Surrogate-model predictions

1. tetragonal O$_{2}$Ti (#141), Sb$_\text{i}$ migration, anatase, charge state +3: ML-estimated HSE06 hybrid DFT migration barrier 1.49 eV